A fitted model's guesses for known or invented materials.

Calculations on orthorhombic BiPbNa₂KO in Cmcm, no. 63 with ML-r2SCAN+rVV10 yield a bulk modulus B of 24.6 GPa. With ML-r2SCAN+rVV10 with HSE06 band edges, we obtain for a phosphorus atom occupying a nitrogen lattice site in monoclinic Zn(N₃)₂ (zinc azide) in P2₁/c, no. 14 (remark: further charges may be stable) a (+/0) defect level above the top of the valence band of 1.12 eV. With ML-r2SCAN+rVV10, we obtain for melt-quenched amorphous Si₀.₇₅Mg₀.₁₉Al₀.₀₆O₁.₇₈ (remark: a learned potential made the glass) a Young's modulus of elasticity of 75 GPa. With ML-r2SCAN, we obtain for crystalline AuC on amorphous ZrO2 with 7 O/nm² between them (remark: a learned potential made the glass; this method failed a lab check) a metal gate effective work function of 5.02 eV. Calculations on the interface between MgRh and Si(100) with ML-r2SCAN with HSE06 band edges (remark: this method failed a lab check) yield a φBn of 0.53 eV. Calculations on Sc on In's site in CuSc2InS4 in R3m with ML-DD-RSH-CAM (remark: further charges may be stable) yield a (+/0) defect level above the top of the valence band of 1.50 eV. With ML-r2SCAN+rVV10, we obtain for a film of SrCuAs(101̄0) on BaMg₂P₂(0001) (remark: this method failed a lab check) a work of separation of 0.91 J/m^2. Calculations on Sc in dilute solid solution in hexagonal C (carbon) in P6₃/mmc, no. 194 with ML-r2SCAN+rVV10 yield an impurity solution energy relative to its pure element of 5.05 eV. With ML-r2SCAN, we obtain for tetragonal Ni₂HfY in P4/mmm, no. 123 a bulk modulus B of 114 GPa. Calculations on melt-quenched amorphous Sr₀.₆₃Si₀.₂₁Ta₀.₁₆O₁.₄₅ with an ML model of a learned potential yield a density of 4.75 g cm⁻³. Calculations on the β-LuScO₃–β-Al₀.₂₅In₀.₂₅Ga₁.₅O₃ heterointerface grown on β-Al₁.₅Ga₀.₅O₃(001) with an ML model of a dielectric-dependent hybrid with spin–orbit coupling (remark: this method failed a lab check) yield a conduction band lineup (β-Al₀.₂₅In₀.₂₅Ga₁.₅O₃ measured from β-LuScO₃) of -2.01 eV. Calculations on a Rb₃AuO(110)/ZnP₂(001) heterostructure with ML-r2SCAN+rVV10 with HSE06 band edges yield a valence band lineup (Rb₃AuO measured from ZnP₂) of 0.52 eV.